# Approximate values from a learned model for real and hypothetical materials

[ML-r2SCAN+rVV10] C4H9CuNO3 (P-1): electron band mass = 27.6 m_e
[ML-r2SCAN with HSE06 band edges] YWN3 (P21/m), Ce on Y's site (remark: further charges may be stable): (+/0) CTL above the VBM = 1.70 eV
[ML-r2SCAN meta-GGA] Hf4InGeN2 (P-6m2, no. 187): Drude plasma frequency = 4.44 eV
[ML-r2SCAN meta-GGA] Zr3Ge(111) surface (Pm-3n, no. 223): WF = 3.44 eV
[ML-r2SCAN meta-GGA] Sr2NpO5 (C2/c, no. 15): electron band mass = 5.2 m_e
[ML-r2SCAN+rVV10] Al3Sc(111) on InTaO4(010) (wolframite structure) (remark: this method failed a lab check): work of separation = 1.82 J/m2
[ML-r2SCAN meta-GGA] amorphous SiO2/HfO2 with a mixed-oxide dipole layer (75% Rb, 25% Sn) (remark: a learned potential made the glass; this method failed a lab check; the HfO2 is largely crystalline): threshold voltage shift ΔV_th = -1.622 V
[ML-r2SCAN meta-GGA] Mg11Sc3Ga5Cu3Ag2 (P-6, no. 174): bulk modulus K = 65 GPa
[an ML model of an optimally tuned hybrid with spin-orbit coupling] ordered Na2Ga0.5Al0.5NbO5 (Pmc21, no. 26): estimated VBM–CBM gap = 4.73 eV
[an ML model of a learned potential] Ge34Si14Te52 glass (at.%): density = 4.92 g cm⁻³
[ML-r2SCAN meta-GGA] Y3RhAg2 (P-3m1, no. 164): bulk modulus K = 85 GPa
[ML-r2SCAN meta-GGA] SrCdO2 (Pnma, no. 62): low-frequency dielectric constant = 15.3
[ML-r2SCAN meta-GGA] CaMg4Co2 (P42/mnm): bulk modulus K = 49.0 GPa
[ML-r2SCAN+rVV10] amorphous Hf69Sr20La11 oxide (remark: a learned potential made the glass): density = 7.97 g cm⁻³
[ML-r2SCAN meta-GGA] LiAt (P63mc): high-frequency dielectric constant ε_∞ = 3.40
[ML-r2SCAN+rVV10] Ge35Si21S44 glass (at.%) (remark: a learned potential made the glass): ΔE_form = -0.27 eV/atom